Estimates for ideal, clean interfaces

crystal  functional  work of separation [J/m²]
CuGaS2(103) on a ScNbO4(110) substrate  ML-predicted r2SCAN+rVV10  0.6